These calculated values have been blurred a little, so none is exact

Formula & Space group & System & Method & Remark & Result \\
\hline
alpha-gallium nitride & - & defect pair of substitutional arsenic on the nitrogen site and substitutional phosphorus on the nitrogen site & approximate HSE06 & - & binding energy of the complex (> 0 is attractive) for neutral defects -0.6 eV \\
monoclinic zirconia & - & defect pair of substitutional lanthanum on the zirconium site and substitutional strontium on the zirconium site & approximate HSE06 & the host may rearrange around La_Zr–Sr_Zr(-1); the host may rearrange around Sr_Zr(0) & binding energy of the complex (> 0 is attractive) for La$_{Zr}$ (q = -1) + Sr$_{Zr}$ (q = 0) ⇌ (La$_{Zr}$–Sr$_{Zr}$) (q = -1) 0.57 eV \\
cubic calcium fluoride & - & defect pair of substitutional oxygen on the fluorine site and substitutional oxygen on the fluorine site & approximate HSE06 & the host may rearrange around O_F(+1) & binding energy of the complex (> 0 is attractive) for O$_{F}$ (q = +1) + O$_{F}$ (q = +1) ⇌ (O$_{F}$–O$_{F}$) (q = +2) 3.77 eV \\
2H-MoS2 & P63/mmc & Cl on S's site next to Ta on Mo's site & approximate HSE06 & - & binding energy of the complex (> 0 is attractive) for neutral defects 1.44 eV \\